# Machine-learning estimates for known or invented materials

Mg2Si5As6N2 (#6) | ML-r²SCAN | modulus of elasticity in shear 42.8 GPa
melt-quenched amorphous Si0.6Al0.2Sr0.2O1.26N0.29 | ML-r²SCAN+rVV10 (remark: a learned potential made the glass) | modulus of elasticity in tension 91 GPa
Ba3Li6Tl2Ge3Se5S9 (Cm) | ML-r²SCAN+rVV10 | bulk modulus 34.0 GPa
Y12Ni6Hg (#204), (411) surface plane | ML-r²SCAN | specific surface energy 1.19 J m⁻²
Nd3Mn2Si4O14 (#15) | ML-r²SCAN+U | CBM effective mass 0.61 mₑ
WSSe monolayer (Se side down) on an Al (110) electrode | ML-r²SCAN+rVV10 | rigid work of separation 0.48 J m⁻²
Mn9GaCo4S21 (I4/mmm) | ML-r²SCAN, from the Fermi surface | directionally averaged Drude plasma energy 1.57 eV
melt-quenched amorphous Ga14As30Te15Se41 (at.%) | ML-r²SCAN+D3 (remark: a learned potential made the glass) | formation energy -0.16 eV atom⁻¹
Ba2RhTiO6 (#225) | ML-r²SCAN | bulk modulus 180 GPa
CaSr3Ag (#8) | ML-r²SCAN | Drude plasma energy ħΩ_p 2.20 eV
Zn12Cr2Fe2SnMo (F-43m) | ML-r²SCAN | Drude plasma energy ħΩ_p 2.07 eV
MgWO4 (#13), Pm replacing Mg (Pm(Mg)), at the defect's most favorable μ limit | ML-r²SCAN with HSE06 band edges (remark: further charges may be stable) | defect formation energy E^f for a mid-gap Fermi level -0.15 eV
Mg8SiAg2Pd (Pmm2) | ML-r²SCAN | room-temperature resistivity 14.1 uOhm cm
K3La2 (#62), (001) surface plane | ML-r²SCAN | work function 2.23 eV
LiAcUAl4Mo2O15 (#167), U on the Li site (U(Li)), at the defect's most favorable μ limit | ML-r²SCAN with HSE06 band edges (remark: further charges may be stable) | defect formation energy E^f for a mid-gap Fermi level 1.01 eV
monolayer GeSe on RhTe2 | ML-r²SCAN+rVV10 | rigid work of separation 0.40 J m⁻²
Ti3Mo2 (#139), vacancy-mediated Ti self-diffusion, path: the easiest | ML-r²SCAN on a learned potential's paths | activation barrier for hopping 0.47 eV
MnSe (Fm-3m) | ML-r²SCAN and HSE06 | static k value 24.0
Ta2TiS2 (#164) | ML-r²SCAN | formation enthalpy -0.97 eV atom⁻¹
NaLiHfS3 (#63) | ML-r²SCAN | mh 0.75 mₑ
monoclinic NbTe2 (20-1)/hexagonal MgTe (10-10) interface | ML-r²SCAN+rVV10 (remark: this method failed a lab check) | work of separation (WoS) 0.23 J m⁻²
melt-quenched amorphous (GeO2)0.46(Al2O3)0.223(Ta2O5)0.216(SrO)0.101 | ML-HSE (remark: a learned potential made the glass) | estimated E_gap (incl. tail states) 4.95 eV
ZnSb2H4F16 (#2) | ML-r²SCAN+rVV10 | estimated bandgap energy 5.54 eV
face-centered cubic Al (100) on top of monoclinic TaON (111) | ML-r²SCAN+rVV10 with HSE06 band edges (remark: this method failed a lab check) | electron barrier height 0.27 eV